Machine-learning estimates, not calculations

{"formula": "Be(0001) on NiSi(111) (MnP structure)", "xc": "ML-predicted r²SCAN+rVV10", "remark": "this method has passed no lab check, and failed one on pairs that react", "interface separation energy [J m-2]": 2.84}
{"formula": "ScAlN₂(110) (Pmc2₁) [wurtzite (10-10)] on top of AlF₃(112̄0) (R3̄c)", "xc": "ML-predicted r²SCAN+rVV10", "work of separation per unit area [J m-2]": 2.36}
{"formula": "Ga₂Te₅(100) (I4/m) on top of YCuS₂(001) (Pnma)", "xc": "ML-predicted r²SCAN+rVV10", "work of separation per unit area [J m-2]": 0.27}
{"formula": "Co₂MnSi(111) (Fm3̄m) on top of Ir(111) (Fm3̄m)", "xc": "ML-predicted r²SCAN+rVV10", "work of separation per unit area [J m-2]": 4.83}
{"formula": "Immm Sr2PdO3(001) on Cmcm DyCl3(001)", "xc": "ML-predicted r²SCAN+rVV10", "work of separation per unit area [J m-2]": 0.38}
{"formula": "CoSi(100) (P2₁3) on top of SrNb₄O₆(001) (P4/mmm)", "xc": "ML-predicted r²SCAN+rVV10", "work of separation per unit area [J m-2]": 1.77}
{"formula": "rock salt-type HfC(001) covered by Ce(001)", "xc": "ML-predicted r²SCAN+rVV10", "remark": "this method has passed no lab check, and failed one on pairs that react", "interface separation energy [J m-2]": 2.58}
{"formula": "YSi(111) (Cmcm) on top of HfTe₂(0001) (P3̄m1)", "xc": "ML-predicted r²SCAN+rVV10", "work of separation per unit area [J m-2]": 0.76}
{"formula": "TiC(100) (Fm3̄m) on top of BaNiO₃(101̄0) (P6₃/mmc)", "xc": "ML-predicted r²SCAN+rVV10", "remark": "this method failed a lab check: work of separation", "work of separation per unit area [J m-2]": 0.4}
{"formula": "AgInSe₂(101) (I4̄2d) on top of SnNb₂O₆(100) (C2/c)", "xc": "ML-predicted r²SCAN+rVV10", "work of separation per unit area [J m-2]": 0.42}
{"formula": "Mg(0001) (P6₃/mmc) on top of ZrNi₃(101̄0) (P6₃/mmc)", "xc": "ML-predicted r²SCAN+rVV10", "work of separation per unit area [J m-2]": 2.98}
{"formula": "Fm-3m Co2MnGa(110) on I4/m Ti4O5(100)", "xc": "ML-predicted r²SCAN+rVV10", "work of separation per unit area [J m-2]": 2.83}
{"formula": "In(001) (I4/mmm) on top of Nb₅B₆(010) (Cmmm)", "xc": "ML-predicted r²SCAN+rVV10", "work of separation per unit area [J m-2]": 3.44}
{"formula": "Ti₂InN(0001) (P6₃/mmc) on top of HoTe(100) (Fm3̄m)", "xc": "ML-predicted r²SCAN+rVV10", "work of separation per unit area [J m-2]": 2.33}
{"formula": "Nb₅N₆(0001) (P6₃/mcm) on top of LaCu₂(101̄1) (P6/mmm)", "xc": "ML-predicted r²SCAN+rVV10", "work of separation per unit area [J m-2]": 1.83}
{"formula": "W₂C(010) (Pbcn) on top of V₂GaC(0001) (P6₃/mmc)", "xc": "ML-predicted r²SCAN+rVV10", "work of separation per unit area [J m-2]": 5.46}